* GaAlS3 in P2_1/m, monoclinic: ML-r2SCAN meta-GGA ε_elec from r2SCAN 5.26